Predictions of a model fitted to DFT for real and hypothetical materials (not simulated directly):

With an ML model of the study of a defect (r²SCAN, against HSE06's band edges), we obtain for the hydrogen interstitial in ordered ZnSe0.25S0.75 [R3m] (remark: further charges may be stable) a defect's formation energy in mid-gap, under the growth that favours it of 2.19 eV.
With ML-r²SCAN+rVV10 with HSE06 band edges, we obtain for the P-3m1 CaI2(0001)/I-42d ZnSiAs2(110) interface a valence offset (film less substrate) of -1.57 eV.
Calculations on Dy15 O42 Ra2 Ta6 Tc2 [P2_1] with ML-r2SCAN yield a hole mass of 20.0 m_e.
Calculations on the P6_3/mmc GaSe(0001)/P6_322 BaAl2O4(0001) interface with ML-r²SCAN+rVV10 with HSE06 band edges yield a valence offset (film less substrate) of 1.21 eV.
With ML-r²SCAN+rVV10 with HSE06 band edges, we obtain for Pbca ZnAs(100) covered by Fm-3m Pt(111) (remark: this method failed a lab check) an electron barrier of 0.84 eV.
Calculations on β-Ga2O3/β-Al0.75In0.5Ga0.75O3 on β-Al1.5In0.25Ga0.25O3(001) with an ML model of a dielectric-dependent hybrid + SOC (remark: this method failed a lab check) yield an electron barrier from the first layer into the second of -0.01 eV.
With ML-r²SCAN+rVV10 with HSE06 band edges, we obtain for P63/mmc Ru(0001) on R-3c Ba3W2O9(11-23) (remark: this method failed a lab check) an electron barrier of 1.15 eV.
Calculations on a-SiO2/(Ho,Te)Ox/a-HfO2 (Ho:Te = 75:25 in the interlayer) with ML-r2SCAN (remark: a learned potential made the glass; this method failed a lab check; the HfO2 is largely crystalline) yield a threshold shift of -0.391 V.